Q: What does ML-HSE06 give for the point defect Sb_Te in NiCd2Te3 (space group Cmc21) (remark: further charges may be stable)?
A: The transition level above valence band (0/-1) is 0.3 eV.